Machine-learning estimates.

formula  symmetry  case  functional  remark  result
MgBe3Ga2Sb2N8  P1  -  ML-HSE  -  predicted energy band gap 3.32 eV
non-crystalline Sc0.47Si0.36La0.17O1.68  -  -  ML-r²SCAN  a learned potential made the glass  formation energy E_f -3.42 eV atom⁻¹
non-crystalline Ga12Se69Si19  -  -  an ML model of a learned potential  -  density 3.62 g/cm3
non-crystalline Zn0.59Si0.34W0.07O1.48  -  -  ML-r2SCAN+rVV10  a learned potential made the glass  density 4.47 g/cm3
In0.75Ga0.25As0.3125P0.6875/Al0.1875Ga0.8125As on GaAs(001)  -  -  ML-HSE06 with spin–orbit coupling  this method failed a lab check  conduction band discontinuity ΔEc (positive if higher in Al0.1875Ga0.8125As) 0.34 eV
TmB6Te8  R-3  (2-1-13) face  ML-RPBE  -  CO adsorption energy using the revised PBE functional of Hammer, Hansen and Nørskov -0.72 eV
Ca3GeN3  R-3  -  ML-HSE  -  predicted energy band gap 1.32 eV
Ti9Si2Ir7Pt3W3  P4/mmm  (221) surface  ML-r²SCAN  -  work function φ 4.37 eV
HfGeO4  I41/amd  Nb on Hf's site  ML-HSE  further charges may be stable  transition level ε(1+/0) measured from the VBM 3.65 eV
gamma-orthorhombic B  -  -  ML-r²SCAN  -  static εr 14.2
intermetallic Mg2Sn2Bi  P2_1/m  -  ML-r2SCAN+rVV10  -  formation energy per atom -0.05 eV atom⁻¹
CoAl contact to 3C-SiC(110)  -  -  ML-r²SCAN  -  interface energy per unit area 2.55 J m⁻²
Ba5Na2Bi2Te2Pb2S9  P-3m1  -  ML-r2SCAN+rVV10  without LO-TO splitting  top zone-centre optical mode 271 cm⁻¹
non-crystalline Ti0.47Y0.3Al0.23O1.735  -  -  an ML model of a learned potential  -  density 4.43 g/cm3
niobium iridium cobalt boride (NbIr2CoB3)  Cmcm  (010) face  ML-r²SCAN  -  surface energy per unit area 2.26 J m⁻²
intermetallic Y3PdSn5  P-42_1m  -  ML-r²SCAN  -  unscreened plasma frequency 3.32 eV
C7H3CdNO4  P2_1/c  -  ML-r2SCAN+rVV10  -  compression modulus 29.1 GPa
non-crystalline Ge12Sb4Se84  -  -  ML-r2SCAN+D3  a learned potential made the glass  predicted bandgap energy with band tails omitted 1.62 eV
intermetallic CaTiAl  Pbcm  -  ML-r²SCAN  -  intrinsic resistivity at 300 K 100 μΩ·cm
amorphous In66W25Sb9 oxide  -  -  ML-r2SCAN+rVV10  a learned potential made the glass  ΔEf -1.92 eV atom⁻¹
Ta3GePd2  P-4  -  ML-r²SCAN  -  intrinsic resistivity at 300 K 93 μΩ·cm
barium gallium selenide (BaGa2Se4)  Fddd  -  ML-HSE  -  predicted energy band gap 3.11 eV
K3PaNp2O9  C2  Pa migration by the vacancy mechanism, charge: 2, path: the easiest  ML-r2SCAN+U on a learned potential's paths  -  migration barrier 3.06 eV
Rh8Ga  R-3  (3-1-21) surface  ML-r²SCAN  -  work function φ 4.94 eV